# Estimates from a network trained on simulations for possibly hypothetical materials (not simulated directly)

When MnNi8Ge6 [R-3c] is calculated with ML-r2SCAN, the width of the energy range where the principal components of Re ε differ in sign is 0.000 eV. When La₂Ag₄In₃Ge [P4̄m2] is calculated with ML-r2SCAN, the width of the energy range where the principal components of Re ε differ in sign is 0.000 eV. We ran ML-r2SCAN on Rh₂TaHf [I4/mmm] and found that its width of the energy range where the principal components of Re ε differ in sign is 0.000 eV. When Ca9Mn6Nb2Au27 [P21] is calculated with ML-r2SCAN, the width of the energy range where the principal components of Re ε differ in sign is 0.000 eV. When BiSc₆S₅ [C2/m] is calculated with ML-r2SCAN, the width of the energy range where the principal components of Re ε differ in sign is 0.000 eV. We ran ML-r2SCAN on Ti6AsN3 [Cmcm] and found that its width of the energy range where the principal components of Re ε differ in sign is 0.000 eV. When Nd₄RuSnO [Cmcm] is calculated with ML-r2SCAN, the width of the energy range where the principal components of Re ε differ in sign is 0.000 eV. When Ca₂PtCu₃Mg₄ [Pc] is calculated with ML-r2SCAN, the width of the energy range where the principal components of Re ε differ in sign is 0.000 eV. When HfP₅Ge [R3m] is calculated with ML-r2SCAN, the width of the energy range where the principal components of Re ε differ in sign is 0.033 eV. We ran ML-r2SCAN on Hf₂Sc₂₄Sn₃PdO [P6₃/mmc] and found that its width of the energy range where the principal components of Re ε differ in sign is 0.000 eV. We ran ML-r2SCAN on Y2ScSb2 [P4/mbm] and found that its width of the energy range where the principal components of Re ε differ in sign is 0.000 eV. We ran ML-r2SCAN on Sc₃Ru₂Pt [P4/mmm] and found that its width of the energy range where the principal components of Re ε differ in sign is 0.000 eV. We ran ML-r2SCAN+rVV10 on Bi₄S₅ [I4/m] and found that its width of the energy range where the principal components of Re ε differ in sign is 0.011 eV. We ran ML-r2SCAN on BaYAu₂Zn [I4̄m2] and found that its width of the energy range where the principal components of Re ε differ in sign is 0.000 eV. When Y6Ho3Zn3Ru2 [Cmcm] is calculated with ML-r2SCAN, the width of the energy range where the principal components of Re ε differ in sign is 0.000 eV. We ran ML-r2SCAN on Sr2BiPdO6 [P21/c] and found that its width of the energy range where the principal components of Re ε differ in sign is 0.000 eV. When BaOs₂Sc [P4/mmm] is calculated with ML-r2SCAN, the width of the energy range where the principal components of Re ε differ in sign is 0.001 eV. We ran ML-r2SCAN on CaPtGa₂ [Cmcm] and found that its width of the energy range where the principal components of Re ε differ in sign is 0.000 eV. We ran ML-r2SCAN+rVV10 on Ta₈Al₃SnTe₁₂Se₆ [R3̄m] and found that its width of the energy range where the principal components of Re ε differ in sign is 0.001 eV. When LaScAs₂ [P4/mmm] is calculated with ML-r2SCAN, the width of the energy range where the principal components of Re ε differ in sign is 0.000 eV. When VSc4Ag5 [P4/mmm] is calculated with ML-r2SCAN, the width of the energy range where the principal components of Re ε differ in sign is 0.000 eV. We ran ML-r2SCAN on AuZr2 [P21] and found that its width of the energy range where the principal components of Re ε differ in sign is 0.000 eV. When Cu₂Ge₅P₅Au₃ [Cmm2] is calculated with ML-r2SCAN+rVV10, the width of the energy range where the principal components of Re ε differ in sign is 0.001 eV. When AgAu₅Sb [P4/mmm] is calculated with ML-r2SCAN, the width of the energy range where the principal components of Re ε differ in sign is 0.000 eV. When ScMg2In3 [P63/mmc] is calculated with ML-r2SCAN, the width of the energy range where the principal components of Re ε differ in sign is 0.000 eV. When V₄Sb₅S [C2/m] is calculated with ML-r2SCAN, the width of the energy range where the principal components of Re ε differ in sign is 0.000 eV. We ran ML-r2SCAN on Sr2Ni7 [Cmcm] and found that its width of the energy range where the principal components of Re ε differ in sign is 0.000 eV. When Sr2CaGe5Mo2C [P4mm] is calculated with ML-r2SCAN, the width of the energy range where the principal components of Re ε differ in sign is 0.002 eV. When HfTiN [P4/nmm] is calculated with ML-r2SCAN, the width of the energy range where the principal components of Re ε differ in sign is 0.000 eV. When LaK₂Zn₄ [I4/mmm] is calculated with ML-r2SCAN, the width of the energy range where the principal components of Re ε differ in sign is 0.000 eV. We ran ML-r2SCAN on Zr₄InAsN₂ [P6̄m2] and found that its width of the energy range where the principal components of Re ε differ in sign is 0.000 eV. When Al₆Ni₂Pd [Immm] is calculated with ML-r2SCAN, the width of the energy range where the principal components of Re ε differ in sign is 0.000 eV.